monoclinic Co3F8(100) surface (space group P2_1/c), from the bulk band edges by ML-DFT-HSE06 → ionization potential (IP) 9.96 eV
triclinic Ga3ScO6(011) surface (space group P-1), from the bulk band edges by ML-DFT-HSE06 → ionization potential (IP) 8.97 eV
orthorhombic CaCuErSeS2(221) surface (space group Cmcm), from the bulk band edges by ML-DFT-r2SCAN (remark: 4f levels left out) → ionization potential (IP) 4.80 eV
orthorhombic NaCoTiO4(211) surface (space group Pbcm), from the bulk band edges by ML-DFT-r2SCAN → ionization potential (IP) 5.94 eV